Properties predicted by machine learning for materials that may not exist (not simulated directly)

ML-r²SCAN, quasi-harmonic to first order run on Tm2PtSi (space group Amm2) finished: r²SCAN orientation-averaged coefficient of linear thermal expansion at 300 K = 10.3 ×10⁻⁶ K⁻¹
ML-r2SCAN run on GaMoN2 (space group P63mc) finished: average linear thermal expansion coefficient at 300 K = 5.0 ×10⁻⁶ K⁻¹
ML-r²SCAN+rVV10 run on CeCuMgS3 (space group P21/m) finished: average linear thermal expansion coefficient at 300 K = 13.7 ×10⁻⁶ K⁻¹
ML-r²SCAN, quasi-harmonic to first order run on Sc2ZrZn8 (space group Immm) finished: r²SCAN orientation-averaged coefficient of linear thermal expansion at 300 K = 15.5 ×10⁻⁶ K⁻¹
ML-r²SCAN, quasi-harmonic to first order run on KNa10Tb2Nb3W8O40 (space group P-1) finished: r²SCAN orientation-averaged coefficient of linear thermal expansion at 300 K = 14.7 ×10⁻⁶ K⁻¹
ML-r²SCAN, quasi-harmonic to first order run on TaFeC2 (space group R-3m) finished: r²SCAN orientation-averaged coefficient of linear thermal expansion at 300 K = 6.4 ×10⁻⁶ K⁻¹
ML-r2SCAN run on BaAg2Sn2 (space group I4/mmm) finished: average linear thermal expansion coefficient at 300 K = 17.7 ×10⁻⁶ K⁻¹
ML-r2SCAN run on Nb2MoO7 (space group I4mm) finished: average linear thermal expansion coefficient at 300 K = 3.4 ×10⁻⁶ K⁻¹
ML-r2SCAN run on CsPN2 (space group C2/c) finished: average linear thermal expansion coefficient at 300 K = 19.7 ×10⁻⁶ K⁻¹
ML-r2SCAN run on Ga7AlN8 (space group Cm) finished: average linear thermal expansion coefficient at 300 K = 3.7 ×10⁻⁶ K⁻¹
ML-r²SCAN+rVV10 run on Mg4CdWO8 (space group P21) finished: average linear thermal expansion coefficient at 300 K = 8.8 ×10⁻⁶ K⁻¹
ML-r²SCAN, quasi-harmonic to first order run on Na7Sr8La9 (space group R-3m) finished: r²SCAN orientation-averaged coefficient of linear thermal expansion at 300 K = 21.7 ×10⁻⁶ K⁻¹